Estimates from a network trained on simulations for materials that may not exist (not calculations)

[ML-r²SCAN] Cd2MgS4Zn (I-4, No. 82): optical dielectric constant calculated with r2SCAN = 5.0
[ML-HSE06] Ca7Eu8O21Zn2 (P4/mnc, No. 128): ion-clamped dielectric constant = 3.8
[ML-HSE06, on the structure from r²SCAN+U] Li2Mn3Ir2F16 (P321): ion-clamped dielectric constant = 2.5
[ML-r²SCAN] RbNbO3 (rubidium niobate) (P21/c, No. 14): optical dielectric constant calculated with r2SCAN = 3.5